Neural-network predictions:

We ran an ML model of a learned potential on Se55As34Sb11 glass and found that its density is 4.49 g/cm^3.
We ran ML-r2SCAN on Ca6IrAu3 [No. 14] and found that its ΔEf is -0.63 eV per atom.